Estimates for ideal, clean interfaces

Formula & Method & Remark & Separation work [J/m²] \\
\hline
Pd(111) on Li2O(110) (antifluorite structure) & estimated r2SCAN+rVV10 & this method failed a lab check: a work of adhesion's change between two substrates & 1.39 \\
interface between Mg(0001) and TaN-ended Ta$_2$N(10−11) & estimated r2SCAN+rVV10 & this method has passed no lab check, and failed one on pairs that react & 1.99 \\